Calculated results with some random noise added

Calculations on a magnesium divacancy (V<sub>Mg</sub>–V<sub>Mg</sub>) in magnesia (MgO) with approximate DFT-HSE06 (remark: v_Mg–v_Mg(-4) may not be converged) yield a trap level E<sub>t</sub> − E<sub>v</sub> (−3/−4) of 2.35 eV.

Calculations on a tin–indium defect pair (Sn<sub>Zn</sub>–In<sub>Zn</sub>) in zinc(II) oxide (ZnO) with approximate DFT-HSE06 yield a trap level E<sub>t</sub> − E<sub>v</sub> (+2/+1) of 1.95 eV.

With approximate DFT-HSE06, we obtain for interstitial Li in alpha-quartz SiO2 in P3221 (remark: the host may rearrange around Li_i(-1)) a trap level E<sub>t</sub> − E<sub>v</sub> (+1/−1) of 6.81 eV.

Calculations on a titanium–gallium defect pair (Ti<sub>Zr</sub>–Ga<sub>Zr</sub>) in monoclinic zirconium dioxide with approximate DFT-HSE06 (remark: the host may rearrange around Ga_Zr–Ti_Zr(+1)) yield a trap level E<sub>t</sub> − E<sub>v</sub> (+1/0) of 0.78 eV.

With approximate DFT-HSE06, we obtain for a germanium–calcium defect pair (Ge<sub>Al</sub>–Ca<sub>Al</sub>) in aluminum nitride (AlN) a trap level E<sub>t</sub> − E<sub>v</sub> (+2/+1) of 0.12 eV.

Calculations on a nitrogen–carbon defect pair (N<sub>O</sub>–C<sub>O</sub>) in monoclinic ordered Hf<sub>0.5</sub>Zr<sub>0.5</sub>O<sub>2</sub> in Pc (ordered alloy structure) with approximate DFT-HSE06 (remark: a level of C_O–N_O may be missing) yield a trap level E<sub>t</sub> − E<sub>v</sub> (0/−1) of 3.58 eV.

Calculations on a magnesium–magnesium defect pair (Mg<sub>Al</sub>–Mg<sub>Al</sub>) in α-aluminum oxide with approximate DFT-HSE06 yield a trap level E<sub>t</sub> − E<sub>v</sub> (0/−1) of 0.64 eV.

Calculations on Al on Y's site next to N on O's site in cubic Y2O3 in Ia-3 with approximate DFT-HSE06 yield a trap level E<sub>t</sub> − E<sub>v</sub> (+3/+2) of 2 eV.

With approximate DFT-HSE06, we obtain for a hydrogen–fluorine defect pair (H<sub>i</sub>–F<sub>i</sub>) in gallium(III) nitride (GaN) (remark: F_i–H_i can rearrange into a lower defect) a trap level E<sub>t</sub> − E<sub>v</sub> (+1/0) of -0.17 eV.

With approximate DFT-HSE06, we obtain for an indium–copper defect pair (In<sub>Ga</sub>–Cu<sub>Ga</sub>) in gallium(III) arsenide (GaAs) a trap level E<sub>t</sub> − E<sub>v</sub> (0/−1) of 0.3 eV.

Calculations on a vacancy–sulfur defect pair (V<sub>In</sub>–S<sub>As</sub>) in CuAu-I ordered In<sub>0.5</sub>Ga<sub>0.5</sub>As in P-4m2 (ordered alloy structure) with approximate DFT-HSE06 yield a trap level E<sub>t</sub> − E<sub>v</sub> (0/−1) of 0.89 eV.

With approximate DFT-HSE06, we obtain for a zinc–hafnium defect pair (Zn<sub>In</sub>–Hf<sub>In</sub>) in bixbyite indium(III) oxide in Ia-3 a trap level E<sub>t</sub> − E<sub>v</sub> (+1/0) of 0.52 eV.

Calculations on a hydrogen–lithium defect pair (H<sub>i</sub>–Li<sub>Ga</sub>) in β-gallium(III) oxide in C2/m with approximate DFT-HSE06 yield a trap level E<sub>t</sub> − E<sub>v</sub> (+1/0) of 1.07 eV.